Estimates, from a fitted model

# ML-estimated melting temperature [K]; ML-estimated modulus of compression [gigapascals]; ML-estimated enthalpy of formation [eV/at.]
NiPdGe 1260, 164, -0.44
Cu2Hf 1439, 133, -0.18
YbAs3 1252, 67, -0.68
Fm-3m OCo₂Sn 1386, 164, -0.62
K₄Nb₃Bi₂F₂₅ 683, 22.4, -3.0
Fm-3m RbHS 598, 13.6, -0.9
V₀.₈₃₇Co₀.₀₉₃S 1635, 97, -1.1
RbPd2 1214, 70, -0.10